Every entry in this file is a machine-learned estimate of what the listed functional would return, not a calculated or measured result. Some random noise has been added.

Here the defect binding energy (pair and separate parts all uncharged, positive means bound) for a single Au atom replacing Zn immediately neighbouring Al at an interstitial site in ZnTe is given by ML-estimated HSE06 as about 2.7 eV.
Density functional theory with ML-estimated HSE06 puts the defect-pair binding energy for a pair of adjacent defects in bixbyite Sc2O3 comprising Se at a site normally held by O and N on the O sublattice (remark: all defects neutral) at about -0.22 eV.
For a system consisting of InGaAs2 with substitutional Ta on the Ga site sitting right next to substitutional vanadium on the In site, the ML-estimated HSE06 defect binding energy (pair and separate parts all uncharged, positive means bound) is 0.6 eV.
System: one Sb atom in place of a host As atom immediately neighbouring Sn occupying one In site in InGaAs2; functional: ML-estimated HSE06; binding energy (neutral pair relative to its separate neutral parts, positive if bound): 0.4 eV.
Here the pair binding energy for rhombohedral LaAlO3 with a single Sb atom replacing O sitting right next to substitutional W on the Al site (remark: all defects neutral) is given by ML-estimated HSE06 as 0.35 eV.
Within the ML-estimated HSE06 approximation, the binding energy for a complex of one Sb atom in place of a host As atom and Se substituting for As at nearest-neighbour separation in GaAs (F-43m) (remark: all defects neutral) takes the value 0.4 eV.
Going by ML-estimated HSE06, the defect-pair binding energy (all species neutral, positive for attraction) for Re on the Al sublattice and the Ru_i defect in adjacent positions in the zinc-blende AlAs lattice should be about 0.8 eV.
If you need the binding energy (neutral pair relative to its separate neutral parts, positive if bound) for a defect pair in monolayer MoTe2 with an added F atom on top of the layer next to an extra S atom on the monolayer, ML-estimated HSE06 gives 1.5 eV.
Evaluating the neutral complex binding energy for the nearest-neighbour configuration of the F_O substitutional defect and a single Li interstitial in rutile SnO2 with ML-estimated HSE06 gives -0.08 eV.
The ML-estimated HSE06 number for the binding energy (neutral pair relative to its separate neutral parts, positive if bound) of interstitial Na with the S_O substitutional defect as its nearest neighbour in ZnO (P63mc) is about -0.02 eV.
